Sr2La2MgRu3O12 (P1), (121) surface / ML-DFT (PBEsol) / surface energy: 1.4 J/m2
LaScO₃/BaSn₀.₂₅Ge₀.₇₅O₃ heterostructure, pseudomorphic on SrZr₀.₇₅Sn₀.₂₅O₃(001) / an ML model of a dielectric-dependent hybrid with spin–orbit coupling (remark: this method failed a lab check) / hole barrier from the first layer into the second: -0.1 eV